Values estimated by a neural network for possibly hypothetical materials (not simulated directly).

Formula, Theory, Remark, Work of adhesion W_ad for rigid separation [J/m2]
Au3Nb on amorphous HfSiO4, ML-r²SCAN, a learned potential made the glass, 0.3
FeNi/amorphous HfSiO4 interface, ML-r²SCAN, a learned potential made the glass, 1.2
"crystalline Mo3CuN4/amorphous ZrO2 interface, with 7 interfacial O atoms per nm²", ML-r²SCAN, a learned potential made the glass, 3.4
BiPt/amorphous SiO2 interface, ML-r²SCAN, a learned potential made the glass, 0.0
"crystalline Mo3TaN4/amorphous ZrO2 interface, with 2 interfacial O atoms per nm²", ML-r²SCAN, a learned potential made the glass, 3.6
"crystalline MoScN2/amorphous Al2O3 interface, with 7 interfacial O atoms per nm²", ML-r²SCAN, a learned potential made the glass, 3.0
Pt3Rh/amorphous Al2O3 interface, ML-r²SCAN, a learned potential made the glass, 1.2
"FeRu/amorphous ZrO2 interface, with 7 interfacial O atoms per nm²", ML-r²SCAN, a learned potential made the glass, 2.2